Estimates for ideal, clean interfaces

1. Pm-3m LaPd3(110) on a F-43m LuNiSb(110) substrate: ML-r²SCAN+rVV10 (remark: this method failed a lab check: work of separation) separation work 2.98 J/m²
2. Re(0001)/C54-type TiSi2(111) interface: ML-r²SCAN+rVV10 (remark: this method has passed no lab check, and failed one on pairs that react) ideal work of separation (W_sep) 3.91 J/m²
3. Pm-3m NdZn(110) on I41/amd TiO2(101): ML-r²SCAN+rVV10 (remark: this method failed a lab check: work of separation) separation work 1.91 J/m²
4. Fm-3m Pb(111) on an I4/mmm MoSi2(101) substrate: ML-r²SCAN+rVV10 separation work 1.65 J/m²
5. Cmcm BaZnOS(010) on R-3m RbErS2(10-14): ML-r²SCAN+rVV10 separation work 0.53 J/m²
6. P6_3mc AlN(10-10) on a Pna2_1 MgSiN2(120) substrate: ML-r²SCAN+rVV10 separation work 4.79 J/m²
7. R-3m Bi(01-12) on a Fm-3m NaH(100) substrate: ML-r²SCAN+rVV10 (remark: this method failed a lab check: work of separation) separation work 0.3 J/m²
8. P-3m1 Ti2O(10-10) on P42/m La2Pd2O5(110): ML-r²SCAN+rVV10 (remark: this method failed a lab check: work of separation) separation work 5.33 J/m²